Learned estimates of DFT results for possibly hypothetical materials:

| formula | symmetry | case | theory | remark | result |
|---|---|---|---|---|---|
| Zr4Fe6AlSi | P-3m1 | (0001) surface | ML-DFT-PBEsol | - | vacuum work function 3.57 eV |
| Ba5AsPtN | P21/c | (100) surface | ML-r2SCAN+rVV10 | - | specific surface energy 0.42 J m⁻² |
| Be contact to diamond (001) | - | - | ML-r2SCAN with HSE06 band edges | this method failed a lab check | n-SBH 4.46 eV |
| Sr9Mg3Ta12Si2O39 | P-3m1, trigonal | (0001) surface, from the bulk band edges | ML-DFT-HSE06 | - | ionization energy 3.71 eV |
| Cr2Co3Sb2As3Se5 | Amm2, orthorhombic | (010) surface | an ML model of the study of adsorption in HSE06+D4 (starting from r2SCAN's structures) | - | E_ads of H2O (HSE06+D4) -0.82 eV |
| amorphous Si62Sr27Ta11 oxynitride with 12% N | - | - | ML-DFT-r2SCAN | a learned potential made the glass | predicted electronic gap counting tail states 3.42 eV |
| Re3As7 | Im-3m, cubic | (211) surface | ML-DFT-r2SCAN | - | vacuum work function 4.83 eV |
| film of largely disordered MgRu on a-HfO2 | - | - | ML-DFT-r2SCAN | a learned potential made the glass | unrelaxed work of separation 3.50 J m⁻² |
| SbAsO4 | P2_1/m, monoclinic | - | ML-r2SCAN+rVV10 | without LO-TO splitting | highest-frequency Γ mode without LO–TO splitting 897 cm-1 |
| amorphous Fe72B17Co11 | - | - | ML-DFT-r2SCAN | a learned potential made the glass | mass density 7.52 g/cm^3 |
| V2Co2SiAgRh2 | P4/mmm, tetragonal | - | ML-DFT-r2SCAN | without LO-TO splitting | highest-frequency Γ mode without LO–TO splitting 330 cm-1 |
| YTe contact to InAlP2 (001) | - | - | ML-r2SCAN with HSE06 band edges | this method failed a lab check | n-SBH 0.97 eV |
| crystalline Ti3HfN4 on amorphous SiO2 | - | - | ML-DFT-r2SCAN | a learned potential made the glass | unrelaxed work of separation 0.95 J m⁻² |
| a-Ti0.8Si0.2O2/Ge | - | - | ML-r2SCAN with hybrid band edges | a learned potential made the glass; this method failed a lab check | conduction band offset (CBO, barrier for electrons) 1.44 eV |
| Ru alloyed with H (T = 550 K) | - | - | ML-DFT-r2SCAN | - | Gibbs free energy of grain boundary segregation -0.51 eV |
| InAlAs (50% In)–InGaP (50% In) heterointerface grown on GaAs(001) | - | - | ML-HSE06 + SOC | this method failed a lab check | conduction band step from In0.5Al0.5As to In0.5Ga0.5P 0.05 eV |
| Ti2Sr2O | P63/mmc | - | ML-DFT-r2SCAN | - | B0 45.9 GPa |
| cubic C (100)/LaSeF (10-10) heterointerface | - | - | ML-r2SCAN+rVV10 with HSE06 band edges | - | valence band step from LaSeF to C -0.20 eV |
| CaPr2S4 | Pnma, orthorhombic | - | ML-r2SCAN, averaged at 300 K, over all directions | - | ⟨mh*⟩ 1.10 m₀ |
| Sr2Zn7Si | P-4m2, tetragonal | - | ML-DFT-r2SCAN | - | E_f -0.27 eV/atom |
| Ba0.5Sr0.5HfO3–La0.5Y0.5LuO3 heterointerface grown on SrTiO3(001) | - | - | an ML model of a dielectric-dependent hybrid + SOC | this method failed a lab check | valence band step from La0.5Y0.5LuO3 to Ba0.5Sr0.5HfO3 -0.95 eV |
| LaAl0.25Y0.75O3–Sr0.5Pb0.5ZrO3 heterointerface grown on K0.5Na0.5TaO3(001) | - | - | an ML model of a dielectric-dependent hybrid + SOC | this method failed a lab check | valence band step from Sr0.5Pb0.5ZrO3 to LaAl0.25Y0.75O3 -0.83 eV |
| Al | P63/mmc | dilute Sb solute | ML-DFT-r2SCAN | - | impurity solution energy relative to its pure element 1.34 eV |
| melt-quenched amorphous Mg–Si–P–O (14.2 at.% Mg, 12.4 at.% Si, 9.8 at.% P and 63.6 at.% O) | - | - | ML-DFT-r2SCAN | a learned potential made the glass | low-frequency dielectric constant 5.82 |